ML-HSE06 gives the Hᵢ defect in TiS₂ (space group R3̄m) (remark: further charges may be stable) a (+/0) defect level above the top of the valence band of 0.7 eV.